ML-r²SCAN+rVV10 predicts that glassy Ge40As5P24Te31 (at.%) (remark: a learned potential made the glass) has a Young's modulus of 36.2 GPa. ML-r²SCAN+rVV10 with HSE06 band edges predicts that tetragonal ThOTe (001) on top of cubic ZnSe (110) has a valence offset (film less substrate) of 0.58 eV. ML-HSE06 + SOC gives the In0.4375Ga0.5625As0.125P0.875/MgS interface, pseudomorphic on GaAs(001) (remark: this method failed a lab check) a hole barrier from the first layer into the second of 2.17 eV. ML-r²SCAN, quasi-harmonic to first order predicts that Zn2SnSiP4 (I-4) has a mean linear thermal expansion at 300 K by r2SCAN of 5.8 10⁻⁶/K. ML-r²SCAN+rVV10 gives bilayer Nb2MoS6 (remark: this method failed a lab check) a work of separation of 0.372 J/m². ML-r²SCANh gives Sr3Y3In3BN9 (Pc) an electronic permittivity of 5.67. ML-r²SCAN+rVV10 gives PdSe2 monolayer contacted by W (110) a unrelaxed work of separation of 4.88 J/m². ML-r²SCAN+rVV10 gives the cubic AuZn (110)/4H-CdBr2 (0001) [4H polytype] interface (remark: this method failed a lab check) a work of separation of 0.30 J/m². ML-RPBE gives the (001) surface of Ru2B (I4/mcm) an adsorption energy of N by RPBE of -1.06 eV. ML-r2SCAN predicts that glassy SiO2–MgO–Y2O3 (47.9 mol% SiO2, 47.9 mol% MgO, 4.2 mol% Y2O3) (remark: a learned potential made the glass) has a formation energy of -3.02 eV/atom. ML-r²SCAN+rVV10 predicts that the (111) face of KTa30W4Sb4 (P4/mmm) has a work function of 3.84 eV. ML-r2SCAN predicts that Fr8SnO6 (P63cm) has a formation energy of -1.33 eV/atom. ML-r2SCAN gives glassy Al0.64Lu0.36O1.37N0.09 (remark: a learned potential made the glass) a static dielectric constant of 11.1. ML-r2SCAN gives the (20-1) face of K4RuO4 (C2/m) an adsorption energy of OOH by r2SCAN of 2.51 eV. ML-r²SCAN+rVV10 predicts that Fe2PS2 (R-3m) has a bulk modulus of 53 GPa. ML-r2SCAN predicts that CaZn4O5 (Cmc21) has a static dielectric constant of 9.1. ML-r2SCAN predicts that NbMgZnF6 (C2/c) (at 300 K) has an isotopically pure lattice thermal conductivity of 3.00 W/(m K). ML-r²SCAN+rVV10 gives SrCaZnBi2 (Cmc21) a mean electron effective mass of 0.247 m_e. ML-r²SCAN+rVV10 predicts that the (312) face of Bi3AlSe6 (Cmc21) (from the bulk band edges) has an ionization energy of 5.71 eV. ML-r2SCAN gives a dilute Cu solute in elemental rhodium a heat of solution from its element of 0.30 eV. ML-r²SCAN+rVV10 predicts that the cubic AuZn (110)/orthorhombic LaYO3 (110) interface (remark: this method failed a lab check) has a work of separation of 1.33 J/m². ML-r²SCAN+rVV10 predicts that Ag2CuNbTe4 (P-42m) has a shear modulus of 15.2 GPa. ML-r2SCAN gives As in hcp Co at 550 K a free energy of segregation to grain boundaries of -0.51 eV. ML-r²SCAN+rVV10 predicts that amorphous Mg69Al31 oxynitride with 5% N (remark: a learned potential made the glass) has a Young's modulus of 131 GPa.